Neural-network predictions (not first-principles results):

Q: What does ML-r2SCAN give for Y2SrGe4O12 (P-1) (at 300 K)?
A: The lattice contribution to thermal conductivity in the isotopically pure limit is 2.4 W/(m·K).

Task: estimate the ML-r²SCAN+rVV10 result for Zn3CdSe4 (P63).
Answer: lattice contribution to the thermal conductivity at 300 K (directional average, single isotope per element, r2SCAN + BTE) 6 W/(m·K)